Approximate values: calculated results with some random noise added.

The approximate r²SCAN result for the migration barrier in all three dimensions of interstitial Sn (Sn$_\text{i}$) diffusion in rhombohedral lithium tantalate (q = +4) (remark: In r2SCAN the search met a form with two or more host atoms on other elements' sites, 2.0 eV under the path's top) is 4.60 eV.
The migration energy barrier E$_m$ parallel to the (0 0 1) plane obtained with approximate HSE06 for Cu migration by the interstitial mechanism in WSe2 (P63/mmc, bulk 2H, charge +1) is 0.37 eV.
Checked the approximate r²SCAN migration barrier in all three dimensions for interstitial Fe (Fe$_\text{i}$) diffusion in bixbyite yttrium oxide (q = 0, unpaired electrons: 2) and got about 0.72 eV.
We consider interstitial Ga (Ga$_\text{i}$) diffusion in α-quartz germanium dioxide (q = +3), for which the approximate r²SCAN migration energy along [0 0 1] is about 0.8 eV.
Going by approximate HSE06, the migration energy along [0 0 1] for interstitial Ru (Ru$_\text{i}$) diffusion in orthorhombic disilicon dinitride oxide (q = +1, unpaired electrons: 3) should be about 0.59 eV.
The approximate HSE06 migration energy along [0 1 0] for interstitial Cr (Cr$_\text{i}$) diffusion in θ-alumina (q = +3, unpaired electrons: 3) (remark: r2SCAN's barrier changed by +0.47 eV from the smaller supercell to the larger, so it may not be converged in the cell's size; In r2SCAN a form with the displaced host atom further from the guest, or the host further rearranged, lies up to 0.2 eV below the lowest compact form) is 2.1 eV.
Our approximate r²SCAN estimate of the migration energy barrier E$_m$ parallel to the (0 0 1) plane for interstitial C (C$_\text{i}$) diffusion in hexagonal lanthanum oxide (q = +4) (remark: The lowest form's or the saddle's largest moves, in the smaller cell and then in HSE06, add up to over 0.8 Å, so HSE06's value is less sure) is about 1.75 eV.
The approximate r²SCAN migration barrier in all three dimensions for diffusion of Pt-site W via Pt vacancies in fcc platinum is about 2.3 eV.
If you need the migration energy barrier E$_m$ parallel to the (0 0 1) plane for interstitial Sn (Sn$_\text{i}$) diffusion in rutile germanium dioxide (q = +2) (remark: r2SCAN's barrier changed by -0.31 eV from the smaller supercell to the larger, so it may not be converged in the cell's size; In r2SCAN, at the highest saddle, a mostly filled level lies 0.25 eV above the host's conduction edge, so with that method's gap the defect may not hold this charge there), approximate HSE06 gives 3.5 eV.
For reference, the approximate r²SCAN migration barrier in all three dimensions for interstitial N (N$_\text{i}$) diffusion in rock salt magnesium oxide (q = -1) is 1.3 eV.
Applied to interstitial Br (Br$_\text{i}$) diffusion in α-quartz silica (q = +1), approximate r²SCAN gives the migration energy along [0 0 1] as 0.80 eV.
